ML estimates for possibly hypothetical materials.

With ML-HSE06, we obtain for Ca2YBiO6 in Fm-3m a predicted energy band gap of 3.57 eV.